Surrogate-model predictions for known or invented materials

Crystal	Symmetry	Case	Theory	Result
MgHg₄Te₅(114)	I4̄m2	-	an ML model of the study of adsorption in HSE06+D4 (starting from r²SCAN's structures)	O adsorption energy (HSE06+D4) 1.41 eV
CrCu₄P₁₆(001)	C2/c	-	ML-r²SCAN	electron work function 4.97 eV
HfPt₂(101̄1)	P6/mmm	-	ML-r²SCAN+rVV10	specific surface energy 1.92 J/m^2
CaMoO₄(101)	I4₁/a	from the bulk band edges	ML-HSE06	E_vac − E_VBM 7.29 eV